Surrogate-model predictions

With ML-r²SCAN+rVV10, we obtain for a CoAl(110)/HfO₂(1̄11) (baddeleyite structure) stack (remark: this method failed a lab check: a work of adhesion's change between two substrates) a reversible work per unit area to separate the interface into two free surfaces of 1.25 J/m^2.
With ML-r²SCAN+rVV10, we obtain for a tetragonal CuAl₂(101)/cubic Pd₃Sn(100) junction a work per unit area to separate the interface into two free surfaces of 3.86 J/m^2.
Calculations on a TiN(001)/Li₂CO₃(001) (zabuyelite structure) stack with ML-r²SCAN+rVV10 (remark: this method failed a lab check: a work of adhesion's change between two substrates) yield a reversible work per unit area to separate the interface into two free surfaces of 0.54 J/m^2.
Calculations on P6222 TaGe2(10-10) on P-4m2 AlInAs2(112) [zincblende (110)] with ML-r²SCAN+rVV10 (remark: this method failed a lab check: work of separation) yield a work per unit area to separate the interface into two free surfaces of 1.46 J/m^2.
With ML-r²SCAN+rVV10, we obtain for a monoclinic NbSe₃(001)/monoclinic CoGe(100) junction a work per unit area to separate the interface into two free surfaces of 1.1 J/m^2.
With ML-r²SCAN+rVV10, we obtain for a Cd(0001)/TiSi₂(111) (C49 structure) stack (remark: this method has passed no lab check, and failed one on pairs that react) a reversible work per unit area to separate the interface into two free surfaces of 1.22 J/m^2.
With ML-r²SCAN+rVV10, we obtain for Al3Sc(111) on MoO3(100) (molybdite structure) (remark: this method failed a lab check: a work of adhesion's change between two substrates) a reversible work per unit area to separate the interface into two free surfaces of 2.67 J/m^2.
With ML-r²SCAN+rVV10, we obtain for a cubic SmRh(111)/cubic GdSb(100) junction a work per unit area to separate the interface into two free surfaces of 2.13 J/m^2.
With ML-r²SCAN+rVV10, we obtain for an orthorhombic Pd₃S(001)/monoclinic MoO₂(101̄) junction a work per unit area to separate the interface into two free surfaces of 1.11 J/m^2.
With ML-r²SCAN+rVV10, we obtain for a cubic InSb(100)/cubic AgBr(100) junction a work per unit area to separate the interface into two free surfaces of 0.6 J/m^2.
With ML-r²SCAN+rVV10, we obtain for Fm-3m Ag(100) on I41/amd YSi2(101) a work per unit area to separate the interface into two free surfaces of 1.91 J/m^2.
With ML-r²SCAN+rVV10, we obtain for a cubic TbZn(110)/orthorhombic ZrGe(001) junction a work per unit area to separate the interface into two free surfaces of 2.32 J/m^2.
With ML-r²SCAN+rVV10, we obtain for a cubic Pd₃Sn(110)/tetragonal WB(001) junction a work per unit area to separate the interface into two free surfaces of 3.62 J/m^2.
With ML-r²SCAN+rVV10, we obtain for a monoclinic NbAs₂(201̄)/cubic Fe(110) junction a work per unit area to separate the interface into two free surfaces of 3.39 J/m^2.
Calculations on an orthorhombic ZrSi₂(010)/tetragonal In(110) junction with ML-r²SCAN+rVV10 yield a work per unit area to separate the interface into two free surfaces of 1.95 J/m^2.
Calculations on an orthorhombic GeF₂(101)/SiO₂(101) [I4̄2d] junction with ML-r²SCAN+rVV10 yield a work per unit area to separate the interface into two free surfaces of 2.13 J/m^2.
With ML-r²SCAN+rVV10, we obtain for a cubic TmMg(100)/orthorhombic Pb₂OClF(010) junction (remark: this method failed a lab check: work of separation) a work per unit area to separate the interface into two free surfaces of 1.75 J/m^2.
Calculations on a hexagonal Dy(101̄1)/hexagonal TaSi₂(101̄1) junction with ML-r²SCAN+rVV10 yield a work per unit area to separate the interface into two free surfaces of 3.28 J/m^2.
With ML-r²SCAN+rVV10, we obtain for an orthorhombic ZrSi₂(010)/hexagonal MoN(101̄0) junction a work per unit area to separate the interface into two free surfaces of 3.36 J/m^2.
Calculations on a cubic Cu(111)/tetragonal InGaP₂(100) [zincblende (110)] junction with ML-r²SCAN+rVV10 (remark: this method failed a lab check: work of separation) yield a work per unit area to separate the interface into two free surfaces of 1.75 J/m^2.
Calculations on R-3m B13C2(01-12) on Cmce Bi2TeO6(010) with ML-r²SCAN+rVV10 (remark: this method failed a lab check: work of separation) yield a work per unit area to separate the interface into two free surfaces of 3.92 J/m^2.
Calculations on Pm-3m NdZn(110) on Pm-3m ThRh3(111) with ML-r²SCAN+rVV10 yield a work per unit area to separate the interface into two free surfaces of 3.13 J/m^2.
With ML-r²SCAN+rVV10, we obtain for P-4m2 InGaAs2(100) [zincblende (110)] on I-42d CuGaS2(101) a work per unit area to separate the interface into two free surfaces of 0.77 J/m^2.
Calculations on a cubic VN(100)/cubic AuZn(100) junction with ML-r²SCAN+rVV10 yield a work per unit area to separate the interface into two free surfaces of 1.49 J/m^2.